# Surrogate-model predictions for known or invented materials (not calculations)

- BL CrTe<sub>3</sub>: ML-r²SCAN+rVV10 (remark: this method failed a lab check) work of separation W<sub>sep</sub> 0.42 J/m2
- BL TaCoTe<sub>3</sub>: ML-r²SCAN+rVV10 (remark: this method failed a lab check) work of separation W<sub>sep</sub> 0.34 J/m2
- BL TaOsTe<sub>4</sub>: ML-r²SCAN+rVV10 (remark: this method failed a lab check) work of separation W<sub>sep</sub> 0.36 J/m2
- bilayer CrAg2Te4: ML-r²SCAN+rVV10 (remark: this method failed a lab check) work of separation W<sub>sep</sub> 0.39 J/m2
- BL CuBr(OH): ML-r²SCAN+rVV10 (remark: this method failed a lab check) work of separation W<sub>sep</sub> 0.39 J/m2
- BL BaSb<sub>2</sub>F<sub>12</sub>: ML-r²SCAN+rVV10 (remark: this method failed a lab check) work of separation W<sub>sep</sub> 0.28 J/m2
- BL NbTe<sub>2</sub>Br<sub>2</sub>: ML-r²SCAN+rVV10 (remark: this method failed a lab check) work of separation W<sub>sep</sub> 0.24 J/m2
- BL MgBr<sub>2</sub>: ML-r²SCAN+rVV10 (remark: this method failed a lab check) work of separation W<sub>sep</sub> 0.17 J/m2